Estimates from a network trained on simulations for materials that may not exist.

Formula; Symmetry; Case; Functional; Remark; Result
Ca3La6AlCu5Ge9Pd12; P-4m2; -; ML-r2SCAN; -; estimated band gap 0.00 eV
Nb3CoN; Cmcm; -; ML-r2SCAN; -; estimated band gap 0.00 eV
gallium arsenide; F-43m; C dopant on an As site (CAs); ML-HSE06; further charges may be stable; transition level above valence band (0/-1) 0.03 eV
β-AlIn0.5Ga0.5O3/β-(Al0.25Ga0.75)2O3 heterostructure (substrate: β-Al1.5In0.5O3(−201)); -; -; an ML model of a dielectric-dependent hybrid+SOC; this method failed a lab check; hole barrier from the first layer into the second 0.24 eV
a-Ti–Ba–Hf–Ge–O (18.4 at.% Ti, 12.8 at.% Ba, 3.4 at.% Hf, 3 at.% Ge and 62.4 at.% O); -; -; ML-r2SCAN+rVV10; a learned potential made the glass; density 4.94 g/cm³
GaP(100)/PtCoO2 interface; -; -; ML-r2SCAN with HSE06 band edges; this method failed a lab check; electron barrier 1.15 eV
amorphous Si33Ge10Se57; -; -; ML-r2SCAN with HSE06's shift; "a learned potential made the glass; this method failed a lab check"; estimated Tauc gap 1.96 eV
SnO2(100) [P4_32_12] with a LaGa2(0001) overlayer; -; -; ML-r2SCAN+rVV10 with HSE06 band edges; this method failed a lab check; electron barrier -0.71 eV